| crystal | symmetry | system | method | remark | result |
|---|---|---|---|---|---|
| Li4Si4In | P-3m1 | (10-10) face | ML-DFT (r2SCAN) | - | surface formation energy 0.65 J/m² |
| chalcopyrite InAgTe2 | - | neutral vacancy on the Ag sublattice, Ag-rich | ML-r2SCAN+rVV10 | - | formation energy 0.42 eV |
| Ga2O3(0001) (corundum type)–RuAl(110) interface | - | - | ML-r2SCAN+rVV10 with HSE06 band edges | - | Schottky barrier Φ_n 1.34 eV |
| Nb2Ba2O7 | P-1 | (100) face, from the bulk band edges | ML-DFT (r2SCAN) | - | E_vac − E_VBM 6.63 eV |
| Hf3Sc3N | Fd-3m | (100) face | ML-DFT (r2SCAN) | - | surface formation energy 1.55 J/m² |
| Ru2Si(001) (Pnma) on a GeO2(10-11) (P3121) substrate | - | - | ML-r2SCAN+rVV10 | this method failed a lab check | work of separation 1.96 J/m² |
| Cs2NiTe2S6 | R-3m | - | ML-DFT (r2SCAN) | - | bulk modulus B_0 27.3 GPa |
| Ga2Ag2TeSe3 | C2 | substitutional C impurity at the Se site | ML-r2SCAN+rVV10 with HSE06 band edges | further charges may be stable | (0/−1) CTL above the VBM 0.28 eV |
| amorphous Nb68B24Se6N2 at 2.111 g/cm³ | - | - | ML-r2SCAN+rVV10 | a learned potential made the glass | formation energy relative to the pure elements -0.21 eV/atom |
| Zr2MnGa | P4/mmm | - | ML-DFT (r2SCAN) | - | bare plasma frequency ω_pl 3.14 eV |
| RuAu3P3 | P1 | - | ML-DFT (r2SCAN) | - | shear modulus 40.2 GPa |
| GaSb/CdS0.5Se0.4375Te0.0625 heterostructure, strained to GaSb (001) | - | - | ML-HSE06 + SOC | this method failed a lab check | band offset CBM(second layer) − CBM(first layer) -0.58 eV |
| Cu2MgSiS4(010) (Pmn21)/ZnF2(100) (P42/mnm) stack | - | - | ML-r2SCAN+rVV10 with HSE06 band edges | - | band offset VBM(film) − VBM(substrate) 4.13 eV |
| CoW on amorphous ZrO2 | - | - | ML-DFT (r2SCAN) | a learned potential made the glass; this method failed a lab check | EWF 4.23 eV |
| amorphous InZrSb (atomic ratio In:Zr:Sb = 41:9:50) | - | - | ML-r2SCAN with HSE06's shift | a learned potential made the glass; this method failed a lab check | predicted Tauc bandgap E_g 0.67 eV |
| Au6Pd4Ir2Ca5Sr16 | P2/m | - | ML-DFT (r2SCAN) | - | bare plasma frequency ω_pl 1.95 eV |
| ScAgO2 | P6322 | - | ML-r2SCANh | - | static relative permittivity 12.3 |
| HfO2(010) (Pbca)/SrF2(111) (Fm-3m) stack | - | - | ML-r2SCAN+rVV10 with HSE06 band edges | - | band offset VBM(film) − VBM(substrate) 2.36 eV |
| amorphous Ni64P17Si19 | - | - | ML-DFT (r2SCAN) | a learned potential made the glass | formation energy relative to the pure elements -0.41 eV/atom |
| BeZnSi2Sb4 | I-4 | - | ML-r2SCAN+rVV10 | without LO-TO splitting | highest-frequency Γ mode without LO–TO splitting 462 cm-1 |
| Sb5Se | Imm2 | - | ML-r2SCAN+rVV10 | - | bulk modulus B_0 43.3 GPa |
| AgIn2PSe2 | I-4m2 | C on P's site, in the growth that favours it most | ML-r2SCAN+rVV10 with HSE06 band edges | further charges may be stable | formation energy with the Fermi level at midgap 2.92 eV |
| amorphous Si–Ca–Sr–P–O–N (24 at.% Si, 11.4 at.% Ca, 3.3 at.% Sr, 2 at.% P, 42.7 at.% O and 16.6 at.% N) | - | - | ML-DFT (r2SCAN) | a learned potential made the glass | static dielectric constant 8.9 |
| AlAgTeS | P-31m | substitutional Zn impurity at the Ag site | ML-r2SCAN with HSE06 band edges | further charges may be stable | (0/−1) CTL above the VBM 1.58 eV |